ML estimates for real and hypothetical materials (not calculations).

Calculations on crystalline NbTaN2 on amorphous ZrO2 with ML-r2SCAN meta-GGA (remark: a learned potential made the glass; this method failed a lab check) yield a gate electrode EWF of 3.9 eV. Calculations on a LaAlO3/LaScO3 heterostructure (substrate: LaAlO3(001)) with an ML model of a dielectric-dependent hybrid with spin–orbit coupling (remark: this method failed a lab check) yield a conduction band offset ΔEc (positive if lower in LaAlO3) of 0.6 eV. With ML-r2SCAN+rVV10, we obtain for glassy In0.68Si0.2Zn0.12O1.54 (remark: a learned potential made the glass) a formation energy per atom of -2.0 eV/atom. Calculations on amorphous SiO2/HfO2 with an oxide layer of 50% Lu and 50% In with ML-r2SCAN meta-GGA (remark: a learned potential made the glass; this method failed a lab check; the HfO2 is largely crystalline) yield a ΔVT of -0.17 V. With ML-r2SCAN+rVV10, we obtain for rhombohedral Na4CdP2 in R-3m, No. 166 an estimated electronic band gap of 1.1 eV. Calculations on monoclinic LaPO4 (lanthanum(III) phosphate) in Cm, No. 8 with ML-r2SCAN meta-GGA yield a formation enthalpy of -3.2 eV/atom. Calculations on orthorhombic Ti2Si3As in Cmcm, No. 63 with ML-r2SCAN meta-GGA yield a formation enthalpy of -0.6 eV/atom. With ML-r2SCAN+rVV10, we obtain for glassy S0.56Ge0.23In0.21 (remark: a learned potential made the glass) a Young's modulus (Y) of 35 GPa.